# Machine-learning estimates for materials that may not exist

At the ML-r2SCAN+rVV10 with HSE06 band edges level, Fd-3m C(111) on I4/mmm Na2HgO2(001) shows a valence offset (film less substrate) of -1.34 eV. According to ML-DFT-r2SCAN, Mo1 Sc5 [Cm] has a predicted band gap of 0.00 eV. According to an ML model of a dielectric-dependent hybrid + spin-orbit coupling, the Ba₀.₅Ca₀.₅Hf₀.₂₅Sn₀.₇₅O₃/KNbO₃ interface (substrate: Ba₀.₅Pb₀.₅TiO₃(001)) (remark: this method failed a lab check) has an electron barrier from the first layer into the second of -1.84 eV. At the ML-DFT-r2SCAN level, a CoGa₃ contact on AlN(0001̄) shows an interface energy of 1.78 J/m². At the ML-DFT-r2SCAN level, Hf1 Mn1 Ru1 Ti1 [F4̄3m] shows a predicted band gap of 0.00 eV. According to ML-r2SCAN+rVV10 with HSE06 band edges, RuAl(110) deposited on corundum-type In₂O₃(112̄0) has an electron barrier of -0.59 eV. At the ML-PBEsol+U level, Lu1 O3 Pr1 [Pnma] shows a static permittivity of 29.6. At the ML-DFT-r2SCAN level, Co in hcp Co at 450 K shows a free energy of segregation to grain boundaries of -0.10 eV. At the ML-r2SCAN+rVV10 level, a (111)-oriented Bi1 Cl6 Li1 Rb2 surface [Fm3̄m] (from the bulk band edges) shows an ionization potential of 6.16 eV. At the ML-DFT-r2SCAN level, Br5 Li1 Sn2 [C2/m] shows an electronic permittivity by r2SCAN of 4.88. According to ML-r2SCAN with HSE06's shift, melt-quenched amorphous Zn–Se (29 at.% Zn and 71 at.% Se) (remark: a learned potential made the glass; this method failed a lab check) has a predicted Tauc gap of 1.56 eV. According to ML-r2SCAN+rVV10, orthorhombic FeSi₂(010) covered by cubic Laves phase NdMg₂(100) (remark: this method failed a lab check) has a work of separation of 2.92 J/m².